Surrogate-model predictions

## Fm-3m Rh(110) on F-43m GaP(110)
ML-predicted r2SCAN+rVV10 results
remark: this method failed a lab check: work of separation
work of separation: 3.38 J/m²

## tetragonal Hf5Te4(110) with an antifluorite Ir2P(111) overlayer
ML-predicted r2SCAN+rVV10 results
work of separation: 2.01 J/m²

## anti-PbCl2-type Cs2S(001) with a zircon-type TaBO4(110) overlayer
ML-predicted r2SCAN+rVV10 results
work of separation: 0.47 J/m²

## tetragonal NiSi3P4(101) with a hexagonal K3P(10-10) overlayer
ML-predicted r2SCAN+rVV10 results
work of separation: 1.24 J/m²

## P-3m1 Ta2C(0001) on Pm-3m LuMg(110)
ML-predicted r2SCAN+rVV10 results
work of separation: 3.34 J/m²

## hexagonal PdTe(10-10) with a monoclinic CoGe(110) overlayer
ML-predicted r2SCAN+rVV10 results
work of separation: 1.89 J/m²

## cubic BaZrO3(110) with a cubic AgBr(100) overlayer
ML-predicted r2SCAN+rVV10 results
work of separation: 0.67 J/m²

## Zr(0001)/TaB(111)
ML-predicted r2SCAN+rVV10 results
remark: this method has passed no lab check, and failed one on pairs that react
work of separation: 4.72 J/m²

## TiO2(101) (I41/amd) with a D03 LaMg3(110) overlayer
ML-predicted r2SCAN+rVV10 results
remark: this method failed a lab check: work of separation
work of separation: 1.62 J/m²

## tetragonal PbF4(001) with a loellingite FeAs2(101) overlayer
ML-predicted r2SCAN+rVV10 results
work of separation: 2.17 J/m²

## zinc-blende AlSb(111)A with a cubic GaSb(111)A overlayer
ML-predicted r2SCAN+rVV10 results
work of separation: 1.67 J/m²

## chalcopyrite CaGeN2(001) with a hexagonal NiSb(10-10) overlayer
ML-predicted r2SCAN+rVV10 results
remark: this method failed a lab check: work of separation
work of separation: 1.05 J/m²

## trigonal Ta2C(01-11) with a bcc W(100) overlayer
ML-predicted r2SCAN+rVV10 results
work of separation: 5.49 J/m²

## tetragonal NbPd3(001) with a L12 ThRh3(110) overlayer
ML-predicted r2SCAN+rVV10 results
work of separation: 5.02 J/m²

## orthorhombic NiSi(001) with a tetragonal VNi3(001) overlayer
ML-predicted r2SCAN+rVV10 results
work of separation: 4.42 J/m²

## P-62m TaN(10-10) on I41/amd YPO4(110)
ML-predicted r2SCAN+rVV10 results
remark: this method failed a lab check: work of separation
work of separation: 2.43 J/m²

## cubic AgBr(110) with a spinel ZnAl2S4(110) overlayer
ML-predicted r2SCAN+rVV10 results
work of separation: 0.63 J/m²

## orthorhombic AlO2H(100) with a cubic GeTe(110) overlayer
ML-predicted r2SCAN+rVV10 results
work of separation: 0.35 J/m²

## hexagonal LaSeF(10-12) with a hexagonal LaCu2(0001) overlayer
ML-predicted r2SCAN+rVV10 results
remark: this method failed a lab check: work of separation
work of separation: 1.26 J/m²

## orthorhombic AlTaO4(010) with a fcc Pb(110) overlayer
ML-predicted r2SCAN+rVV10 results
remark: this method failed a lab check: work of separation
work of separation: 0.47 J/m²

## fcc Cu(111) with a hexagonal HfB2(0001) overlayer
ML-predicted r2SCAN+rVV10 results
work of separation: 4.56 J/m²

## R-3m Sb(0001) on P42/mnm CoGa3(111)
ML-predicted r2SCAN+rVV10 results
work of separation: 0.96 J/m²

## orthorhombic Ag2O3(010) with a B2 TiRe(110) overlayer
ML-predicted r2SCAN+rVV10 results
remark: this method failed a lab check: work of separation
work of separation: 9.04 J/m²

## PbFCl-type CaHBr(001) with a cubic Yb(100) overlayer
ML-predicted r2SCAN+rVV10 results
remark: this method failed a lab check: work of separation
work of separation: 0.38 J/m²

## tetragonal BaCu2O2(001) with an orthorhombic SrZrO3(010) overlayer
ML-predicted r2SCAN+rVV10 results
work of separation: 2.45 J/m²

## Fd-3m SrPd2(100) on Fm-3m Co2MnGe(100)
ML-predicted r2SCAN+rVV10 results
work of separation: 3.28 J/m²

## Pnma ZrGe(110) on P4/nmm CaHBr(001)
ML-predicted r2SCAN+rVV10 results
remark: this method failed a lab check: work of separation
work of separation: 0.3 J/m²

## rhombohedral Bi2Te3(0001) with an orthorhombic Pd3Te2(021) overlayer
ML-predicted r2SCAN+rVV10 results
remark: this method failed a lab check: work of separation
work of separation: 0.66 J/m²

## cubic PbTiO3(100) with a tetragonal PaAs2(001) overlayer
ML-predicted r2SCAN+rVV10 results
remark: this method failed a lab check: work of separation
work of separation: 1.28 J/m²

## trigonal MgBr2(0001) with a fcc Au(110) overlayer
ML-predicted r2SCAN+rVV10 results
remark: this method failed a lab check: work of separation
work of separation: 0.37 J/m²

## CaFe2O4-type SrY2O4(001) with a tetragonal NbTe4(100) overlayer
ML-predicted r2SCAN+rVV10 results
remark: this method failed a lab check: work of separation
work of separation: 0.62 J/m²

## hexagonal ZnO(10-10) with a tetragonal Sr2ZnN2(001) overlayer
ML-predicted r2SCAN+rVV10 results
work of separation: 1.28 J/m²